Surrogate-model predictions

[ML-estimated HSE06] 4H-SiC, Ba_C-Ge_C pair (remark: shallow levels aren't counted): energy of the +1/0 transition above the valence band top = 1.2 eV
[ML-HSE06] alpha-quartz SiO2, N_i defect as a nearest neighbour of Al on the Si sublattice: energy lowering upon pairing, Al_Si(0) + N_i(+2) → Al_Si–N_i(+2) = 1.95 eV